# Values estimated by a neural network

1. C9H14Br2O2 in P-1: ML-DD-RSH-CAM with spin-orbit coupling estimated band gap 7.40 eV
2. Ni₂YMn in Fm3̄m: ML-DFT (PBEsol) shear modulus μ 28.2 GPa
3. Rh(111)/TeO₂(100) stack: ML-r2SCAN+rVV10 with HSE06 band edges φ_Bn 2.10 eV
4. HfN on c-BN(110): ML-r2SCAN with HSE06 band edges (remark: this method failed a lab check) φ_Bn 3.15 eV
5. MgTbB4 in Cmmm, (130) surface: ML-DFT (r2SCAN) workfunction 3.62 eV
6. VSe₂Cl₂ homobilayer: ML-r2SCAN+rVV10 (remark: this method failed a lab check) interlayer separation energy 0.232 J/m^2
7. hexagonal Ta₃AlC₂(0001)/zircon-type HfSiO₄(101) contact: ML-r2SCAN+rVV10 with HSE06 band edges (remark: this method failed a lab check) φ_Bn 2.76 eV
8. Hg₃As₄O₈ in P2/c: ML-r2SCAN+rVV10 estimated band gap 2.55 eV
9. SrPd₆As₂ in P4/mmm: ML-DFT (r2SCAN) intrinsic resistivity at 300 K 37.0 μΩ cm
10. SnSe₂ monolayer contacted by Nb(100): ML-r2SCAN+rVV10 with HSE06 band edges (remark: this method failed a lab check) φ_Bn 0.29 eV
11. Ta₆Zn₈Ge₁₅ in Fm3̄m: ML-r2SCAN, quasi-harmonic to first order r²SCAN orientation-averaged coefficient of linear thermal expansion at 300 K 12.4 ppm/°C
12. Rh(111)/TaSi₂(101̄1) stack: ML-r2SCAN+rVV10 (remark: this method failed a lab check) work of separation (WoS) 4.79 J/m^2